Properties predicted by machine learning for real and hypothetical materials (not first-principles results):

Calculations on Mn incorporated on the Al sublattice in Ga3AlP4 (I-42m, #121) with ML-HSE06 (remark: further charges may be stable) yield a (0/+1) donor level above the valence band of 0.02 eV.

With ML-HSE06, we obtain for a-Ge0.35Si0.08As0.05Te0.19Se0.33 (remark: a learned potential made the glass) an estimated gap without tail states of 1.68 eV.

Calculations on AlN(0001) with an AuSn overlayer with ML-r2SCAN yield an interfacial energy of 1.78 J/m2.

Calculations on Na4Y4Mn4Mo3SeO24 (P-1, #2) with ML-r2SCAN+U, with HSE06's ε∞ yield a static relative permittivity of 24.6.

With ML-r2SCAN, we obtain for ZnGa8Bi2 (Immm, #71) an unscreened plasma frequency of 5.94 eV.

With ML-r2SCAN, we obtain for the (10-11) surface of Mn2Ir4AlSn (R-3m) a specific surface energy of 2.18 J/m2.

Calculations on LiFePd2Cl11 (Pmn21, #31) with ML-r2SCAN+U+rVV10 yield a conduction-band effective mass of 3.8 m0.

With ML-r2SCAN, we obtain for La2Zn (P4/mmm, #123) an unscreened plasma frequency of 3.88 eV.

Calculations on the (010) surface of Ce9Cu7TeH2Se15 (P21/c) (from the bulk band edges) with ML-r2SCAN+rVV10 yield an E_vac − E_VBM of 4.27 eV.

With ML-r2SCAN, we obtain for InAs(001) with a Sc overlayer an interfacial energy of -2.66 J/m2.

With ML-HSE06, we obtain for BiVO4 (bismuth vanadate) (P2/c, #13) a high-frequency dielectric constant ε∞ of 6.21.

Calculations on Cs2Mg2(CO3)3 (I213, #199) with ML-HSE06 yield a high-frequency dielectric constant ε∞ of 2.39.